Calculated results with some random noise added

{"formula": "SnO2", "sg": "P42/mnm", "case": "diffusing P interstitials, q = +3, rutile", "xc": "approximate r2SCAN", "remark": "At the lowest form or the saddle a carrier is only weakly bound, and spreads over much of the supercell", "migration enthalpy (along [0 0 1]) [eV]": 1.62}
{"formula": "SiC", "sg": "F-43m", "case": "tellurium migration by the vacancy mechanism, 3C, on Si's site, paired with a vacancy of Si, charge +1, unpaired electrons: 1", "xc": "approximate HSE06", "diffusion barrier (in all three dimensions) [eV]": 6.46}
{"formula": "hafnon, HfSiO4", "case": "interstitial Ta atoms in charge state +2, unpaired electrons: 1", "xc": "approximate HSE06", "rate-limiting migration barrier (along [0 0 1]) [eV]": 0.69}
{"formula": "GeO2", "sg": "P42/mnm", "case": "Co_int with charge +3, rutile", "xc": "approximate HSE06", "remark": "At the highest saddle the closed shell isn't the lowest electronic state; If the spin changes on the way, to 4 unpaired electrons, the barrier in r2SCAN in the smaller cell could be as low as 1.75 eV; If the spin changes on the way, to 2 unpaired electrons, the barrier in r2SCAN could be as low as 1.59 eV; If the spin changes on the way, to 2 unpaired electrons, the barrier in HSE06 could be as low as 1.46 eV", "migration barrier (along [1 -1 0]) [eV]": 2.67}
{"formula": "α-Al2O3", "case": "substitutional Y on the Al sublattice diffusing with a Al vacancy carrying total charge -3", "xc": "approximate r2SCAN", "migration barrier (in all three dimensions) [eV]": 2.61}
{"formula": "AlAs", "sg": "F-43m", "case": "Sn interstitial in charge state 0, zinc-blende", "xc": "approximate r2SCAN", "migration barrier (in all three dimensions) [eV]": 0.57}
{"formula": "MgO", "sg": "Fm-3m", "case": "Cl substituting O and migrating via a O vacancy with charge +1, rock-salt", "xc": "approximate r2SCAN", "remark": "At the highest saddle the closed shell isn't the lowest electronic state", "migration enthalpy (in all three dimensions) [eV]": 4.94}
{"formula": "BN", "case": "+1 state of Na in interstitial configuration, hexagonal", "xc": "approximate r2SCAN", "diffusion barrier (within the (0 0 1) plane) [eV]": 0.4}
{"formula": "Ag", "case": "vacancy-assisted Si on Ag sites (with V_Ag), fcc", "xc": "approximate r2SCAN", "rate-limiting migration barrier (in all three dimensions) [eV]": 0.45}
{"formula": "Sc2O3", "sg": "Ia-3", "case": "interstitial Au carrying total charge +1, bixbyite", "xc": "approximate r2SCAN", "energy barrier for diffusion (excluding formation) (in all three dimensions) [eV]": 1.05}
{"formula": "HfZrO4", "case": "diffusing W interstitials [+6], ordered ferroelectric", "xc": "approximate HSE06", "remark": "r2SCAN's barrier changed by -1.08 eV from the smaller supercell to the larger, so it may not be converged in the cell's size; In r2SCAN a form with the displaced host atom further from the guest, or the host further rearranged, lies up to 0.8 eV below the lowest compact form; The r2SCAN search in 96 sites also met a path whose top is at only about 2.0 eV", "migration barrier (along [0 0 1]) [eV]": 2.44}